ML estimates for possibly hypothetical materials:

Calculations on amorphous Al2Si2O7 on Si3Ge with ML-r²SCAN with hybrid band edges (remark: a learned potential made the glass; this method failed a lab check) yield an electron barrier of 2.7 eV.
Calculations on a-TaO<sub>1.52</sub>N<sub>0.65</sub> in contact with 4H-SiC with ML-r²SCAN with hybrid band edges (remark: a learned potential made the glass; this method failed a lab check) yield an electron barrier of -0.3 eV.
With ML-r²SCAN with hybrid band edges, we obtain for amorphous Al0.9Nb0.1O1.6 on GaN (remark: a learned potential made the glass; this method failed a lab check) an electron barrier of 2.3 eV.
With ML-r²SCAN with hybrid band edges, we obtain for a-Hf<sub>0.8</sub>Zr<sub>0.2</sub>O<sub>2</sub> in contact with WSe<sub>2</sub> monolayer (remark: a learned potential made the glass; this method failed a lab check) an electron barrier of 1.4 eV.
With ML-r²SCAN with hybrid band edges, we obtain for a-Be<sub>0.8</sub>Ca<sub>0.2</sub>O in contact with GaN (remark: a learned potential made the glass; this method failed a lab check) an electron barrier of 2.4 eV.
Calculations on amorphous Y0.9Ti0.1O1.55 on GaN with ML-r²SCAN with hybrid band edges (remark: a learned potential made the glass; this method failed a lab check) yield an electron barrier of 1.5 eV.
Calculations on a-B<sub>0.5</sub>Ca<sub>0.5</sub>O<sub>0.91</sub>N<sub>0.39</sub> in contact with Ga<sub>2</sub>AsP with ML-r²SCAN with hybrid band edges (remark: a learned potential made the glass; this method failed a lab check) yield an electron barrier of 2.0 eV.
With ML-r²SCAN with hybrid band edges, we obtain for a-Al<sub>0.5</sub>Er<sub>0.5</sub>O<sub>1.09</sub>N<sub>0.27</sub> in contact with SiGe (remark: a learned potential made the glass; this method failed a lab check; 4f levels left out) an electron barrier of 1.9 eV.